Values estimated by a neural network (not first-principles results):

- monoclinic C7H7LiO4 in P2_1/c, #14: ML-r2SCAN εs 4.3
- hexagonal H6HfK2 in P-62m, #189: ML-r2SCAN εs 8
- CaAl3GeN5 in P2221: ML-r2SCAN εs 11
- monoclinic CdCu2Se3SnTe in Cm, #8: ML-HSE06 εs 13
- monoclinic FO47Sn16TcZr7 in Cm, #8: ML-r2SCAN εs 16
- cubic Lu2O7Zr2 in Fd-3m, #227: ML-r2SCAN, with HSE06's ε∞ εs 46
- trigonal MgNb2O6 in P3, #143: ML-r2SCAN0 εs 25
- rhombohedral O3Pb2Rb2 in R-3, #148: ML-r2SCAN εs 9
- In4OF11 in P1: ML-r2SCAN+U and HSE06 εs 8
- tetragonal AgGa3P2Se2 in P-4m2, #115: ML-r2SCAN and r2SCAN+rVV10 εs 11
- CdAl3As3Se in R3m: ML-HSEsol εs 10
- trigonal F4GdRb in P3m1, #156: ML-r2SCAN εs 8
- rhombohedral KSe2Tb in R-3m, #166: ML-r2SCAN and r2SCAN+rVV10 εs 11
- LaTi2CuO6 in Cm: ML-PBEsol+U εs 38
- monoclinic Ca3IrO6 in P2_1/c, #14: ML-r2SCAN and PBEsol+U εs 21
- rhombohedral AsSe3Si in R-3, #148: ML-r2SCAN and r2SCAN+rVV10 εs 13